These calculated values have been blurred a little, so none is exact

We ran approximate HSE06 hybrid DFT on an Y dopant on a La site next to an O vacancy defect (YLa–VO) in A-type lanthanum oxide and found that its transition level above valence band (0/-2) is 5.44 eV.
We ran approximate HSE06 hybrid DFT on Ti on Hf's site next to a vacancy of Hf in monoclinic HfO2 (P21/c) (remark: Ti_Hf–v_Hf(-4) may not be converged; some electrons of Ti_Hf–v_Hf(-5) may be the host's own; Ti_Hf–v_Hf(-5) may not be converged; Ti_Hf–v_Hf can rearrange into a lower defect) and found that its transition level above valence band (-4/-5) is 5.06 eV.
When a N dopant on an O site next to interstitial F (N_{O}–F_{i}) in monoclinic zirconia (P21/c, #14) is calculated with approximate HSE06 hybrid DFT (remark: N_O–F_i(+4) can rearrange into a lower defect; the host may rearrange around N_O–F_i(+4); N_O–F_i(+3) can rearrange into a lower defect; the host may rearrange around N_O–F_i(+3); N_O–F_i can rearrange into a lower defect), the transition level above valence band (+4/+3) is 1.45 eV.
We ran approximate HSE06 hybrid DFT on an O vacancy defect (VO) in C-type yttrium oxide and found that its transition level above valence band (+1/0) is 4.51 eV.
We ran approximate HSE06 hybrid DFT on interstitial K in alpha-quartz SiO2 (P3221) (remark: the host may rearrange around K_i(-1)) and found that its transition level above valence band (+1/-1) is 6.42 eV.
When a Ga dopant on an Al site next to the O self-interstitial (Ga_{Al}–O_{i}) in alpha-alumina (R-3c, #167) is calculated with approximate HSE06 hybrid DFT, the transition level above valence band (+1/0) is 1.04 eV.
We ran approximate HSE06 hybrid DFT on a Sr dopant on a Hf site next to a Ta dopant on a Hf site (SrHf–TaHf) in ordered Hf0.5Zr0.5O2 (Pc, #7) (ordered alloy phase) and found that its transition level above valence band (-1/-2) is 4.75 eV.
We ran approximate HSE06 hybrid DFT on a W vacancy defect (VW) in 2H-tungsten diselenide (remark: at or just beyond a band edge in HSE06) and found that its transition level above valence band (+1/0) is 0.02 eV.
When O on N's site next to a vacancy of B in h-BN (P63/mmc) is calculated with approximate HSE06 hybrid DFT, the transition level above valence band (-1/-2) is 4.42 eV.
When a Nb dopant on a Sn site next to an O vacancy defect (NbSn–VO) in rutile tin dioxide (P42/mnm, #136) is calculated with approximate HSE06 hybrid DFT (remark: at or just beyond a band edge in HSE06), the transition level above valence band (+1/0) is 3.01 eV.
When Si on In's site next to Zn on In's site in bixbyite In2O3 (Ia-3) is calculated with approximate HSE06 hybrid DFT, the transition level above valence band (+1/0) is 0.55 eV.
When a Sb dopant on a Si site next to a Si vacancy defect (SbSi–VSi) in zinc blende Si0.5Ge0.5 (ordered alloy phase) is calculated with approximate HSE06 hybrid DFT (remark: Sb_Si–v_Si(+1) can rearrange into a lower defect; Sb_Si–v_Si(0) can rearrange into a lower defect; Sb_Si–v_Si can rearrange into a lower defect), the transition level above valence band (+1/0) is 0.28 eV.
When a B dopant on an Al site next to a Sc dopant on an Al site (BAl–ScAl) in wurtzite aluminum nitride is calculated with approximate HSE06 hybrid DFT, the transition level above valence band (0/-1) is 5.48 eV.
When Be on C's site next to Mg on C's site in C (Fd-3m) is calculated with approximate HSE06 hybrid DFT, the transition level above valence band (0/-1) is 2.81 eV.
We ran approximate HSE06 hybrid DFT on a substitutional In impurity next to a lattice vacancy (InSi–VSi) in diamond cubic silicon (Fd-3m, #227) and found that its transition level above valence band (+1/0) is 0.1 eV.
We ran approximate HSE06 hybrid DFT on P on Si's site in Si2N2O (Cmc21) and found that its transition level above valence band (+1/-1) is 4.58 eV.